Neural-network predictions for possibly hypothetical materials (not calculations)

ML-r2SCAN run on silver-selenium-sulfur glass (5 at.% Ag, 81 at.% Se and 14 at.% S) (remark: a learned potential made the glass) finished: static dielectric constant = 10.5
ML-r2SCAN run on Al27Ta8.4Zr1.1O63.6 glass (remark: a learned potential made the glass) finished: static dielectric constant = 11.2
ML-r2SCAN run on Si19.5Al14.9Zr3.8O47.6N14.2 glass (remark: a learned potential made the glass) finished: static dielectric constant = 8.0
ML-r2SCAN run on Y17.8Hf14.5Ti4O63.7 glass (remark: a learned potential made the glass) finished: static dielectric constant = 20.0
ML-r2SCAN run on amorphous Si8Ge3Se89 (remark: a learned potential made the glass) finished: static dielectric constant = 7.45
ML-r2SCAN run on SiC1.5 glass (2.861 g/cc) (remark: a learned potential made the glass) finished: static dielectric constant = 13.3
ML-r2SCAN run on Si26.3B9.7O57.6N6.4 glass (remark: a learned potential made the glass) finished: static dielectric constant = 3.94
ML-r2SCAN run on amorphous Mg49Ba36Si9Ti6 oxide (remark: a learned potential made the glass) finished: static dielectric constant = 13.0
ML-r2SCAN run on Ta20.2La7.2Ge3.7O68.8 glass (remark: a learned potential made the glass) finished: static dielectric constant = 18.1
ML-r2SCAN run on germanium-arsenic-antimony-selenium glass (18 at.% Ge, 9 at.% As, 19 at.% Sb and 54 at.% Se) (remark: a learned potential made the glass) finished: static dielectric constant = 16.6
ML-r2SCAN run on amorphous N26Hf34F35O5 at 2.627 g/cm³ (remark: a learned potential made the glass) finished: static dielectric constant = 20.5
ML-r2SCAN run on La15.4W15.4O69.2 glass (remark: a learned potential made the glass) finished: static dielectric constant = 15.4
ML-r2SCAN run on amorphous Ta47Zr22Ti19Ge12 oxide (remark: a learned potential made the glass) finished: static dielectric constant = 18.9
ML-r2SCAN run on amorphous In36Sn35Zn29 oxide (remark: a learned potential made the glass) finished: static dielectric constant = 15.3
ML-r2SCAN run on amorphous Si45B45P10 oxide (remark: a learned potential made the glass) finished: static dielectric constant = 3.74
ML-r2SCAN run on Al15.1Hf10.8Si10O64.2 glass (remark: a learned potential made the glass) finished: static dielectric constant = 9.5
ML-r2SCAN run on amorphous Al21In31Te48 (remark: a learned potential made the glass) finished: static dielectric constant = 20.0
ML-r2SCAN run on germanium-selenium-sulfur glass (45 at.% Ge, 40 at.% Se and 15 at.% S) (remark: a learned potential made the glass) finished: static dielectric constant = 16.6
ML-r2SCAN run on Al29.8La6.7Si5.5O43N15.1 glass (remark: a learned potential made the glass) finished: static dielectric constant = 11.7
ML-r2SCAN run on amorphous Zn83Se9Ta8 oxide (remark: a learned potential made the glass) finished: static dielectric constant = 13.9
ML-r2SCAN run on silicon-selenium glass (27 at.% Si and 73 at.% Se) (remark: a learned potential made the glass) finished: static dielectric constant = 5.89
ML-r2SCAN run on Ti21.89Nb6.63Bi3.65Zn1O66.83 glass (remark: a learned potential made the glass) finished: static dielectric constant = 30.7
ML-r2SCAN run on amorphous Zn46In44Sb5Si5 oxide (remark: a learned potential made the glass) finished: static dielectric constant = 14.3
ML-r2SCAN run on Si21.7Y6.9Zr5.9O65.5 glass (remark: a learned potential made the glass) finished: static dielectric constant = 8.4
ML-r2SCAN run on silicon-arsenic-tellurium glass (43 at.% Si, 5 at.% As and 52 at.% Te) (remark: a learned potential made the glass) finished: static dielectric constant = 11.5
ML-r2SCAN run on amorphous Al50Sr29B21 oxynitride with 5% N (remark: a learned potential made the glass) finished: static dielectric constant = 8.8
ML-r2SCAN run on Si18.4Ge11.6Al4.1O66 glass (remark: a learned potential made the glass) finished: static dielectric constant = 4.66
ML-r2SCAN run on glassy 42.5Ta2O5·15Y2O3·23.6SiO2·18.9GeO2 (remark: a learned potential made the glass) finished: static dielectric constant = 13.9
ML-r2SCAN run on Si22.5Ge9.7Al1.3O66.4 glass (remark: a learned potential made the glass) finished: static dielectric constant = 4.35
ML-r2SCAN run on amorphous Zr43Y26Ge25Al6 oxide (remark: a learned potential made the glass) finished: static dielectric constant = 17.0
ML-r2SCAN run on gallium-selenium glass (62 at.% Ga and 38 at.% Se) (remark: a learned potential made the glass) finished: static dielectric constant = 16.9
ML-r2SCAN run on Sr22.2Al18.7La3.6O55.6 glass (remark: a learned potential made the glass) finished: static dielectric constant = 12.2